Estimated by a model fitted to DFT

formula	method	remark	work of separation [J/m²]
NaTmS2 (0001) on an ε-GaSe (0001) substrate	ML-r2SCAN+rVV10	-	0.3
VTc (100) on a Dy2O3 (110) substrate	ML-r2SCAN+rVV10	this method failed a lab check: work of separation	2.4
AlSb (100) on an Ag2SeO4 (011) substrate	ML-r2SCAN+rVV10	-	1.6
Zr5Al3C (0001) on an YSF (0001) substrate	ML-r2SCAN+rVV10	this method failed a lab check: work of separation	1.4
PtSn2 (110) on a SrMg2N2 (0001) substrate	ML-r2SCAN+rVV10	this method failed a lab check: work of separation	1
P4/mmm CoPt(101) on I4/mmm Sr2ZnN2(001)	ML-r2SCAN+rVV10	this method failed a lab check: work of separation	1.2
SnSe (100) [Pnma] on a cubic CuI (110) substrate	ML-r2SCAN+rVV10	-	0.2
CaAg (111) on an Au (100) substrate	ML-r2SCAN+rVV10	-	2.5
Nb (110) on a PtGe (101) substrate	ML-r2SCAN+rVV10	-	4
GeS (100) on a RbNdSe2 (10-14) substrate	ML-r2SCAN+rVV10	-	0.4
rhombohedral BaTiO3 (11-20) on a Ca3AsN (100) substrate	ML-r2SCAN+rVV10	-	1
Fm-3m Co2FeAl(110) on Im-3m Li(110)	ML-r2SCAN+rVV10	-	2
Fm-3m Ir(111) on Pm-3n Mo3Ga(111)	ML-r2SCAN+rVV10	-	5.1
Au (111) on a TiB2 (0001) substrate	ML-r2SCAN+rVV10	-	4.8
BaF2 (110) on a Zn2V2O7 (110) substrate	ML-r2SCAN+rVV10	-	0.6
Sn (101) on a MnO2 (100) substrate	ML-r2SCAN+rVV10	this method failed a lab check: work of separation	1.2
PdAs2 (110) on an As2S3 (010) substrate	ML-r2SCAN+rVV10	this method failed a lab check: work of separation	0.5
RuTe2 (111) on a BaTe3 (100) substrate	ML-r2SCAN+rVV10	-	1
P63/mmc MoSe2(0001) on Fm-3m LiH(100)	ML-r2SCAN+rVV10	-	0.4
Pd (111) on a rhombohedral Ga2O3 (01-12) substrate	ML-r2SCAN+rVV10	this method failed a lab check: work of separation	1.8
Cmcm ZrSi(111) on Pnma Ni3B(010)	ML-r2SCAN+rVV10	-	4.3
SrSn2As2 (0001) on a Rh (111) substrate	ML-r2SCAN+rVV10	-	2.2
Fm-3m Ag(111) on Pmmn Cu3Al(001)	ML-r2SCAN+rVV10	-	2.4
GaF3 (10-14) on a BAs (110) substrate	ML-r2SCAN+rVV10	-	2
Bi2Te3 (0001) on an AgGaTe2 (101) substrate	ML-r2SCAN+rVV10	-	0.2
Li (100) on a MgF2 (100) substrate	ML-r2SCAN+rVV10	this method failed a lab check: work of separation	0.6
TmIn3 (100) on a Ti2GaN (10-11) substrate	ML-r2SCAN+rVV10	-	2.2
Sc(0001) on CeO2(110) (fluorite structure)	ML-r2SCAN+rVV10	this method failed a lab check: a work of adhesion's change between two substrates	4
C2/m Nb6C5(110) on Pm-3m YbHg(110)	ML-r2SCAN+rVV10	-	2.5
SrSn2As2 (0001) on a TbHg (110) substrate	ML-r2SCAN+rVV10	-	1.2
I41/amd Sn(101) on Pnma Co2Si(100)	ML-r2SCAN+rVV10	-	3.3
I4/mcm CuAl2(110) on I4/mmm In(101)	ML-r2SCAN+rVV10	-	1.4